amorphous 30.7Ta2O5·35.3ZrO2·34HfO2 by ML-r2SCAN+rVV10 (remark: a learned potential made the glass) → Young's modulus 117 GPa